Sc6UCo4GeRh3 (R-3) by ML-r²SCAN → stiffness coefficient c$_{33}$ 192 GPa
Zn3O2(CO3) (P21/c) by ML-r²SCAN → stiffness coefficient c$_{33}$ 197 GPa
Sr$_3$O$_2$(AsO$_4$) (Cmc2$_1$) by ML-r²SCAN → stiffness coefficient c$_{33}$ 141 GPa
NiSb$_2$S$_4$ (C2/m) by ML-r²SCAN+rVV10 → stiffness coefficient c$_{33}$ 36 GPa
AgMg (P6/mmm) by ML-r²SCAN → stiffness coefficient c$_{33}$ 132 GPa
Co2Pd5Zn (I4/mmm) by ML-r²SCAN → stiffness coefficient c$_{33}$ 216 GPa
TaInB (Cmcm) by ML-r²SCAN → stiffness coefficient c$_{33}$ 231 GPa
Pd$_2$Ru$_2$Zn$_3$ (C2/m) by ML-r²SCAN → stiffness coefficient c$_{33}$ 257 GPa
ZnNi$_2$Al$_2$Si (I4/mmm) by ML-r²SCAN → stiffness coefficient c$_{33}$ 206 GPa
La$_2$CuAg$_2$ (Amm2) by ML-r²SCAN → stiffness coefficient c$_{33}$ 73 GPa
C$_{10}$H$_{16}$O$_5$ (P$\bar{1}$) by ML-r²SCAN+rVV10 → stiffness coefficient c$_{33}$ 23 GPa
V6Nb5Pt (Immm) by ML-r²SCAN → stiffness coefficient c$_{33}$ 271 GPa
Li$_2$TaNbSe$_6$ (P4mm) by ML-r²SCAN → stiffness coefficient c$_{33}$ 36 GPa
Na$_3$SnBi$_2$ (Pmma) by ML-r²SCAN+rVV10 → stiffness coefficient c$_{33}$ 53 GPa
CsInO2 (P21/m) by ML-r²SCAN → stiffness coefficient c$_{33}$ 112 GPa
Sn$_4$Rh$_2$PdAu (R$\bar{3}$m) by ML-r²SCAN → stiffness coefficient c$_{33}$ 190 GPa
BaLi$_2$TiAu (I4mm) by ML-r²SCAN → stiffness coefficient c$_{33}$ 49 GPa
Nb$_4$SnB (P4/mcc) by ML-r²SCAN → stiffness coefficient c$_{33}$ 297 GPa
La$_2$PdSi$_2$ (P6$_3$/mmc) by ML-r²SCAN → stiffness coefficient c$_{33}$ 122 GPa
La$_2$Pd$_3$Si$_3$ (Pmmn) by ML-r²SCAN → stiffness coefficient c$_{33}$ 176 GPa
SrScPdGa (R3m) by ML-r²SCAN → stiffness coefficient c$_{33}$ 58 GPa
LaMg$_3$Bi$_3$ (R$\bar{3}$) by ML-r²SCAN+rVV10 → stiffness coefficient c$_{33}$ 69 GPa
Ni2Pt7 (P-31m) by ML-r²SCAN → stiffness coefficient c$_{33}$ 365 GPa
MgIn$_2$SnP$_4$ (P$\bar{4}$m2) by ML-r²SCAN+rVV10 → stiffness coefficient c$_{33}$ 90 GPa
V5Cu5As3P2 (I4/mmm) by ML-r²SCAN → stiffness coefficient c$_{33}$ 205 GPa
Mg5Al4Pb5N8 (Cmce) by ML-r²SCAN → stiffness coefficient c$_{33}$ 112 GPa
Cu$_2$IrO$_5$ (P$\bar{3}$m1) by ML-r²SCAN → stiffness coefficient c$_{33}$ 169 GPa
Ru$_2$Be$_{17}$ (P$\bar{6}$m2) by ML-r²SCAN → stiffness coefficient c$_{33}$ 375 GPa
Li$_5$InSn (Fdd2) by ML-r²SCAN → stiffness coefficient c$_{33}$ 66 GPa
Au$_2$GaSn (R3m) by ML-r²SCAN → stiffness coefficient c$_{33}$ 126 GPa
CaFe$_6$SiO$_{12}$ (I4$_1$/acd) by ML-r²SCAN+U → stiffness coefficient c$_{33}$ 281 GPa
Sc$_2$GaS (Cmcm) by ML-r²SCAN+rVV10 → stiffness coefficient c$_{33}$ 176 GPa